Calculated results with some random noise added

{"compound": "HfSiO4", "space_group": "I41/amd", "system": "one Al atom in place of a host Si atom directly beside Al on the Si sublattice", "method": "approximate HSE06", "neutral binding energy [eV]": 0.6}
{"compound": "wurtzite GaN", "system": "nearest-neighbor pair of a N vacancy and a S_N substitution", "method": "approximate HSE06", "charge-neutral pair binding energy [eV]": 1.1}
{"compound": "wurtzite AlN", "system": "Sc on the Al site paired with a missing Al atom", "method": "approximate HSE06", "remark": "Sc_Al–v_Al can rearrange into a lower defect; v_Al can rearrange into a lower defect", "charge-conserving binding energy for Sc_Al(0) + v_Al(+1) → Sc_Al–v_Al(+1) [eV]": -0.24}
{"compound": "α-Al2O3", "system": "nearest-neighbour configuration of the Cl_O substitutional defect and one Zn atom in place of a host Al atom", "method": "approximate HSE06", "binding energy at E_F = the valence band's top [eV]": 0.75}
{"compound": "zinc-blende GaAs", "system": "Be substituting for Ga as a nearest neighbour of Si substituting for Ga", "method": "approximate HSE06", "energy released by the reaction Be_Ga(-1) + Si_Ga(+1) → Be_Ga–Si_Ga(0) [eV]": 0.28}
{"compound": "4H-silicon carbide", "system": "substitutional boron on the carbon site next to substitutional vanadium on the silicon site", "method": "approximate HSE06", "Eb (> 0 is attractive) for B(C)′ + vanadium(Si)′ → (B(C)–vanadium(Si))′′ [eV]": -1.16}
{"compound": "wurtzite ZnO", "system": "S-on-O substitution next to the Sn_Zn substitutional defect", "method": "approximate HSE06", "remark": "the host may rearrange around S_O(+2)", "Fermi-level-dependent binding energy at the valence band's top [eV]": -0.23}
{"compound": "HfO2", "space_group": "Pca21", "system": "yttrium replacing a hafnium atom next to the oxygen vacancy", "method": "approximate HSE06", "neutral complex dissociation energy [eV]": 3.79}
{"compound": "monoclinic ZrO2", "system": "complex of a Sc_Zr substitution and substitutional Ta on the Zr sublattice", "method": "approximate HSE06", "remark": "the host may rearrange around Sc_Zr(+1)", "complex binding energy, Sc_Zr(+1) + Ta_Zr(+1) → Sc_Zr–Ta_Zr(+2) [eV]": -0.52}
{"compound": "silicon", "system": "1NN complex of the B_Si substitutional defect with an interstitial Na atom", "method": "approximate HSE06", "pair binding energy for a Fermi level at mid-gap [eV]": 0.46}
{"compound": "bixbyite In2O3", "system": "first-neighbour pair formed by the Al_In substitutional defect and N substituting for O", "method": "approximate HSE06", "stabilization energy of the pair in Al_In(0) + N_O(-1) → Al_In–N_O(-1) [eV]": -0.17}